formula, symmetry, theory, remark, result
SrY7HfGe6N13, "P-1, #2", ML-DFT (r2SCAN), without LO-TO splitting, highest-frequency Γ mode without LO–TO splitting 737 cm-1
amorphous S70La30 oxynitride with 14% N, -, an ML model of a learned potential, -, volumetric mass density 3.98 g/cm3
GeN(100) (Fm-3m)/γ-Sr2GeSe4(100), -, ML-r2SCAN+rVV10 with HSE06 band edges, this method failed a lab check, Schottky barrier Φn 0.79 eV
MgIrPdGa, "Pmmm, #47", ML-DFT (r2SCAN), -, bulk modulus K 168 GPa